Output of a DFT surrogate for materials that may not exist (not first-principles results)

cubic GaAs(110)/hexagonal BeO(10-10) heterojunction
functional: ML-r²SCAN+rVV10 with HSE06 band edges
conduction offset (film less substrate): -4.6 eV

orthorhombic PbCl2(001)/rhombohedral Al2O3(11-23) heterojunction
functional: ML-r²SCAN+rVV10 with HSE06 band edges
conduction offset (film less substrate): -3.8 eV

cubic KBr(110)/tetragonal LaCuOS(102) heterojunction
functional: ML-r²SCAN+rVV10 with HSE06 band edges
conduction offset (film less substrate): 0.0 eV

zircon GdVO4(100)/trigonal SrMg2Sb2(0001) heterojunction
functional: ML-r²SCAN+rVV10 with HSE06 band edges
remark: 4f levels left out
conduction offset (film less substrate): -1.1 eV

cubic RbMnF3(111)/cubic RbI(110) heterojunction
functional: ML-r²SCAN+rVV10 with HSE06 band edges
conduction offset (film less substrate): 0.3 eV

trigonal Ge2As2Te5(0001)/orthorhombic PdSe2(001) heterojunction
functional: ML-r²SCAN+rVV10 with HSE06 band edges
conduction offset (film less substrate): -0.1 eV

cubic ZrO2(111)/orthorhombic Ba2PdF6(100) heterojunction
functional: ML-r²SCAN+rVV10 with HSE06 band edges
conduction offset (film less substrate): 1.4 eV

cubic CdF2(111)/cotunnite-type BaH2(001) heterojunction, coincidence cell 2
functional: ML-r²SCAN+rVV10 with HSE06 band edges
conduction offset (film less substrate): -2.2 eV

Cmce BaSiN2(010) on Pm-3m ScF3(110), fit 2
functional: ML-r²SCAN+rVV10 with HSE06 band edges
conduction offset (film less substrate): 2.8 eV

Nowotny–Juza LiZnN(110)/cubic C(111) heterojunction
functional: ML-r²SCAN+rVV10 with HSE06 band edges
conduction offset (film less substrate): -3.2 eV

hexagonal MoSe2(0001)/hexagonal AlN(11-20) heterojunction
functional: ML-r²SCAN+rVV10 with HSE06 band edges
conduction offset (film less substrate): -3.1 eV

F-43m CdS(111)A on I-4 Cu2ZnSnS4(100)
functional: ML-r²SCAN+rVV10 with HSE06 band edges
conduction offset (film less substrate): -0.1 eV

Pm-3m SrTiO3(100) on Cmc21 Rb2S3(110)
functional: ML-r²SCAN+rVV10 with HSE06 band edges
conduction offset (film less substrate): -0.9 eV

cubic GaAs(111)B/rhombohedral CdCN2(01-12) heterojunction
functional: ML-r²SCAN+rVV10 with HSE06 band edges
conduction offset (film less substrate): -0.8 eV

orthorhombic SrCaGe(001)/TiCoAs(110) [F-43m] heterojunction
functional: ML-r²SCAN+rVV10 with HSE06 band edges
conduction offset (film less substrate): -0.5 eV

bixbyite Gd2O3(110)/cubic SnTe(110) heterojunction
functional: ML-r²SCAN+rVV10 with HSE06 band edges
remark: 4f levels left out
conduction offset (film less substrate): 1.7 eV